{"formula": "1L PtTe2 on a NbC(100) electrode", "xc": "ML-r²SCAN+rVV10", "energy per unit area to separate the interface into unrelaxed slabs [J/m^2]": 0.88}
{"formula": "NaPt2BiTe2", "sg": "P6_3/mmc, no. 194", "xc": "ML-r²SCAN", "formation enthalpy [eV atom⁻¹]": -0.47}
{"formula": "1L MoSSe (Se side down) on a Ti3C2Cl2 electrode", "xc": "ML-r²SCAN+rVV10 with HSE06 band edges", "remark": "this method failed a lab check", "n-SBH [eV]": 1.00}
{"formula": "YTlAg2As3", "sg": "C222, no. 21", "xc": "ML-r²SCAN", "plasma frequency ωp [eV]": 3.39}
{"formula": "InS(100) [Pnnm] covered by Ba2ZnBi2(011) [Ibam]", "xc": "ML-r²SCAN+rVV10", "remark": "this method failed a lab check", "interface separation energy [J/m^2]": 0.72}
{"formula": "bilayer of RhBr3", "xc": "ML-r²SCAN+rVV10", "remark": "this method failed a lab check", "separation work [J/m^2]": 0.227}
{"formula": "GdInO3(10-10) [P6_3cm]/ZnSe(111)A [F-43m]", "xc": "ML-r²SCAN+rVV10 with HSE06 band edges", "remark": "4f levels left out", "valence band step from the substrate to the film [eV]": -1.81}
{"formula": "a-Ge28As12Te15Se45", "xc": "ML-r²SCAN+D3", "remark": "a learned potential made the glass", "ΔE_form [eV atom⁻¹]": -0.08}
{"formula": "ScAl10Si12Sb11", "sg": "P212121", "case": "Zr on Sc's site, in the growth that favours it most", "xc": "ML-r²SCAN+rVV10 with HSE06 band edges", "remark": "further charges may be stable", "midgap formation energy [eV]": 1.03}
{"formula": "BaCu6O4", "sg": "Pnna, no. 52", "case": "Ba_i migration, ion charge: 2, path: the easiest", "xc": "ML-HSE06 on a learned potential's paths", "activation barrier for hopping [eV]": 0.99}
{"formula": "Zn4H28C12Br3NO28", "sg": "P2_12_12_1, no. 19", "xc": "ML-r²SCAN+rVV10", "modulus of rigidity (G) [GPa]": 10.9}
{"formula": "SrMn2Al9", "sg": "P6/mmm, no. 191", "xc": "ML-r²SCAN", "formation enthalpy [eV atom⁻¹]": -0.20}
{"formula": "ScTi5N6 (112) surface", "sg": "C2/m, no. 12", "xc": "ML-LDA", "surface energy per unit area [J/m^2]": 1.82}
{"formula": "β-Al0.25In0.25Ga1.5O3/β-Ga0.75Al1.25O3 interface, strained to β-Al1.5Ga0.5O3 (−201)", "xc": "an ML model of a dielectric-dependent hybrid + SOC", "remark": "this method failed a lab check", "conduction band step from the first layer to the second layer [eV]": 1.11}
{"formula": "Cd2Si2As3P", "sg": "C2, no. 5", "xc": "ML-GW (G0W0 from r²SCAN)", "estimated electronic band gap [eV]": 1.78}
{"formula": "Bi4O7(010) [P-1] covered by InSe(0001) [P6_3/mmc]", "xc": "ML-r²SCAN+rVV10", "remark": "this method failed a lab check", "interface separation energy [J/m^2]": 0.20}
{"formula": "Zn3InAlO6", "sg": "R3m, no. 160", "case": "indium-on-zinc antisite (InZn)", "xc": "ML-HSE", "remark": "further charges may be stable", "E(+/0) - E_VBM [eV]": 3.09}
{"formula": "MgSe2", "sg": "I4/mcm, no. 140", "xc": "ML-r²SCAN+rVV10", "isotopically pure average lattice thermal conductivity at 300 K (r2SCAN, BTE) [W/(m·K)]": 6.6}
{"formula": "InGaAs2(110)–ZrCr2 interface", "xc": "ML-r²SCAN", "interface energy [J/m^2]": -0.03}
{"formula": "zirconium", "sg": "Pm-3n, no. 223", "case": "single bismuth impurity atom", "xc": "ML-r²SCAN", "solution energy relative to the elemental solute [eV]": -1.23}
{"formula": "P4/nmm LaCuOSe(101) on R-3m HgIn(10-14)", "xc": "ML-r²SCAN+rVV10", "remark": "this method failed a lab check", "interface separation energy [J/m^2]": 0.86}
{"formula": "Mg2AsPO7", "sg": "Cm, no. 8", "xc": "ML-HSE", "static dielectric constant κ": 7.8}
{"formula": "EuMo6Se8", "sg": "R-3", "xc": "ML-r²SCAN", "formation enthalpy [eV atom⁻¹]": -0.84}
{"formula": "a-(La2O3)0.366(TiO2)0.366(HfO2)0.225(Ta2O5)0.042", "xc": "ML-r²SCAN+rVV10", "remark": "a learned potential made the glass", "modulus of elasticity [GPa]": 97}
{"formula": "Sr3LaAl3TaO12", "sg": "Amm2, no. 38", "xc": "ML-HSE", "estimated electronic band gap [eV]": 0.00}
{"formula": "Sc(0001)/BeAl2O4(100) interface", "xc": "ML-r²SCAN+rVV10 with HSE06 band edges", "n-SBH [eV]": 3.68}
{"formula": "RbGa2Cl6 (110) surface", "sg": "C2/c, no. 15", "xc": "ML-r²SCAN", "surface energy per unit area [J/m^2]": 0.06}
{"formula": "Cs2Sc4O7 (10-1) surface", "sg": "P2_1/m, no. 11", "case": "from the bulk band edges", "xc": "ML-r²SCAN+rVV10", "ionization energy [eV]": 4.13}
{"formula": "K2PbO3", "sg": "Cmc21", "case": "(311) surface", "xc": "ML-r²SCAN+rVV10", "surface energy per unit area [J/m^2]": 0.63}
{"formula": "a-Zr0.6Ta0.4O2.2/4H-SiC interface", "xc": "ML-r²SCAN with hybrid band edges", "remark": "a learned potential made the glass; this method failed a lab check", "electron barrier height [eV]": 0.31}
{"formula": "CoNi2", "sg": "Immm, no. 71", "xc": "ML-GGA-PBEsol", "resistivity ρ at 300 K [μΩ-cm]": 2.10}
{"formula": "CuBCr4S8", "sg": "F-43m, no. 216", "xc": "ML-r²SCAN", "electron effective mass m* [mₑ]": 0.77}